Machine-learning estimates for real and hypothetical materials

We ran ML-r²SCAN with HSE06 band edges on V_Nb in gallium orthoniobate (GaNbO₄) (C2/m, #12) (in the growth regime where the defect forms most readily) (remark: further charges may be stable) and found that its formation energy with the Fermi level at midgap is 5.90 eV. When Li_Zn in ZnCdSi₂As₄ (I4̄, #82) is calculated with an ML model of the study of a defect (r²SCAN, against HSE06's band edges) (remark: further charges may be stable), the E_form (mid-gap Fermi level, growth conditions favoring the defect) is -0.04 eV. We ran ML-r²SCAN with HSE06 band edges on F_Te in Cu₂La₂O₂TeS (P4mm, #99) (in the growth regime where the defect forms most readily) (remark: further charges may be stable) and found that its formation energy with the Fermi level at midgap is 1.87 eV. We ran ML-r²SCAN+rVV10 with HSE06 band edges on O_Bi in Bi₂Se₂O (Pnma, #62) (in the growth regime where the defect forms most readily) (remark: further charges may be stable) and found that its formation energy with the Fermi level at midgap is 1.96 eV. We ran ML-r²SCAN with HSE06 band edges on Al_Zn in zinc selenogallate (ZnGa₂Se₄) (I4̄, #82) (in the growth regime where the defect forms most readily) (remark: further charges may be stable) and found that its formation energy with the Fermi level at midgap is -0.11 eV. We ran ML-r²SCAN with HSE06 band edges on Au_Cu in SnCdCu₂Se₃S (Cm, #8) (in the growth regime where the defect forms most readily) (remark: further charges may be stable) and found that its formation energy with the Fermi level at midgap is 0.53 eV. We ran ML-r²SCAN+rVV10 with HSE06 band edges on V_Se in Be₂HgSeS₂ (Cmc2₁, #36) (in the growth regime where the defect forms most readily) (remark: further charges may be stable) and found that its formation energy with the Fermi level at midgap is 1.66 eV. When Ir_Mg in MgCdTe₂ (magnesium cadmium telluride) (Pmn2₁, #31) (in the growth regime where the defect forms most readily) is calculated with ML-r²SCAN+rVV10 with HSE06 band edges (remark: further charges may be stable), the formation energy with the Fermi level at midgap is 2.36 eV. When H_Se in ZnBe₂Se₃ (zinc beryllium selenide) (Pna2₁, #33) (in the growth regime where the defect forms most readily) is calculated with ML-r²SCAN+rVV10 with HSE06 band edges (remark: further charges may be stable), the formation energy with the Fermi level at midgap is 1.78 eV. When Mg_Ga in orthorhombic AGS (in the growth regime where the defect forms most readily) is calculated with ML-r²SCAN with HSE06 band edges (remark: further charges may be stable), the formation energy with the Fermi level at midgap is 0.25 eV. We ran ML-r²SCAN with HSE06 band edges on Mg_Sc in YSc₂N₃ (yttrium scandium nitride) (P3̄m1, #164) (in the growth regime where the defect forms most readily) (remark: further charges may be stable) and found that its formation energy with the Fermi level at midgap is 0.97 eV. When Mg_Ag in AgAl₃Mg₂Se₃S₄ (R3m, #160) (in the growth regime where the defect forms most readily) is calculated with ML-r²SCAN with HSE06 band edges (remark: further charges may be stable), the formation energy with the Fermi level at midgap is 0.14 eV. We ran ML-r²SCAN+rVV10 with HSE06 band edges on I on Se's site in Mg4Se3Te (Pmn21) (in the growth that favours it most) (remark: further charges may be stable) and found that its formation energy with the Fermi level at midgap is -0.04 eV. When V_N in Sc₃NTe₃ (P2₁/c, #14) (in the growth regime where the defect forms most readily) is calculated with ML-r²SCAN with HSE06 band edges (remark: further charges may be stable), the formation energy with the Fermi level at midgap is 0.60 eV. When Y_Ba in Ru₃Ca₉Ba₂K₂O₁₈ (P2₁, #4) (in the growth regime where the defect forms most readily) is calculated with ML-r²SCAN with HSE06 band edges (remark: further charges may be stable), the formation energy with the Fermi level at midgap is 1.11 eV. When interstitial Bi in Ba5Bi2O2 (Ima2) (in the growth that favours it most) is calculated with ML-r²SCAN with HSE06 band edges (remark: further charges may be stable), the formation energy with the Fermi level at midgap is 1.24 eV.